AlLi2O4Tl in I-42m was studied in ML-HSE06 (remark: without LO-TO splitting), where its maximum zone-center phonon frequency (no LO-TO splitting) equals 721 cm^-1.
Within ML-r2SCAN+U, Li2Ni5O8W in P4122 is found to have a K_0 of 161 GPa.